Estimates for ideal, clean interfaces

Q: What does ML-r2SCAN+rVV10 give for bcc W(110) on AlB2-type ThNi₂(0001)?
A: The work of separation per unit area is 4.87 J/m2.

Q: What does ML-r2SCAN+rVV10 give for fcc Pd(110) on bcc K(110)?
A: The work of separation per unit area is 1.5 J/m2.